{"formula": "Cr2RhPt3Si4", "sg": "P-4m2", "xc": "ML-r2SCAN", "Poisson's ratio (μ)": 0.31}
{"formula": "Cs2CePd3S6", "sg": "Fmmm", "xc": "ML-r²SCAN+rVV10", "magnetic moment per atom [μB/atom]": 0.00}
{"formula": "cation-ordered rock-salt Li3NbO4(100) on top of orthorhombic SrZrO3(010)", "xc": "ML-r²SCAN+rVV10", "d_min (film–substrate) [Å]": 2.0}
{"formula": "orthorhombic MnIr6Ga5", "sg": "Immm, No. 71", "xc": "ML-r2SCAN", "plasmonic quality factor −ε1/ε2 at 633 nm": 0.0}
{"formula": "413 MAX phase AlTi4N3(0001) on top of cubic C(111)", "xc": "ML-r²SCAN+rVV10", "d_min (film–substrate) [Å]": 2.1}
{"formula": "monoclinic In2TaO5", "sg": "P2/c, No. 13", "xc": "ML-r2SCAN", "single-crystal elastic constant C13 [GPa]": 107}
{"formula": "tetragonal Zn4CdHgRh4", "sg": "P4/mbm, No. 127", "xc": "ML-r2SCAN", "ε2^inter(1.25 eV)": 23}
{"formula": "Cu2HgPtO5", "sg": "C2/m", "xc": "ML-r²SCAN+U", "largest on-site spin moment (sphere-integrated) [Bohr magnetons]": 0.7}
{"formula": "C8H24Cu5N34", "sg": "P-1", "xc": "ML-r²SCAN+rVV10", "estimated direct band gap [eV]": 0.9}
{"formula": "tetragonal CsLiUF8", "sg": "I-4, No. 82", "xc": "ML-r2SCAN", "hole density-of-states effective mass [m_e]": 19}
{"formula": "LaPd2VO6", "sg": "P42/nbc", "xc": "ML-HSE06", "magnetic moment per atom [μB/atom]": 0.00}
{"formula": "Li3Lu(BO3)2", "sg": "P21/c", "case": "at 300 K", "xc": "ML-r2SCAN", "ρc_v [MJ/(m³ K)]": 2.7}
{"formula": "RhMg3Cu", "sg": "P21/m", "xc": "ML-r2SCAN", "spin polarization at the Fermi level [%]": 2}
{"formula": "monoclinic TlGdP2S6", "sg": "P21, No. 4", "xc": "ML-r²SCAN+rVV10 shifted to the HSE06 gap", "index of refraction at 589 nm": 2.5}
{"formula": "hexagonal Mo2N (dimolybdenum nitride)", "sg": "P63/mmc, No. 194", "xc": "ML-r2SCAN", "electronic density of states at the Fermi level N(EF) [per eV per atom]": 0.6}
{"formula": "monoclinic Hf2V2Ga3Co6Ir3", "sg": "Cm, No. 8", "xc": "ML-r2SCAN", "ε2^inter(2 eV)": 30}
{"formula": "trigonal LiCuBe6Al", "sg": "P3m1, No. 156", "xc": "ML-r2SCAN", "volume-normalized absorption cross section of a small nanosphere in water (400–700 nm) [μm²/μm³]": 13}
{"formula": "tetragonal Sr2Ir4YSb3", "sg": "P-4m2, No. 115", "xc": "ML-r2SCAN", "E_form (SOC) [eV per atom]": -0.7}
{"formula": "rhombohedral Ba4NiAl3Se12", "sg": "R-3m, No. 166", "xc": "ML-r²SCAN+U", "largest principal value of ωp [eV]": 1.4}
{"formula": "MnGa2TeO8", "sg": "Cmmm", "xc": "ML-r²SCAN+U", "vibrational free energy F_vib at T = 100 K [meV per atom]": 76}
{"formula": "monoclinic Sr2RuAg", "sg": "P21/m, No. 11", "xc": "ML-r2SCAN", "single-crystal elastic constant C13 [GPa]": 23}
{"formula": "rhombohedral As2OS2", "sg": "R-3m, No. 166", "xc": "ML-r²SCAN+rVV10", "minimum lattice thermal conductivity [W/mK]": 0.70}
{"formula": "P63/mcm Zr5Ge3(10-10) on Pm-3m TiRe(110), fit 3", "xc": "ML-r²SCAN+rVV10", "Φ(Zr5Ge3) − Φ(TiRe) [eV]": -1.0}
{"formula": "orthorhombic Zr3Ti2Rh3", "sg": "Immm, No. 71", "xc": "ML-r2SCAN", "average interband contribution to Im(ε) in the 800–2500 nm range": 50}